Surrogate-model predictions for possibly hypothetical materials (not first-principles results)

compound  method  remark  Schottky barrier Φn [eV]
graphite/monolayer BiOI contact  ML-r2SCAN+rVV10 with HSE06 band edges  this method failed a lab check  -0.15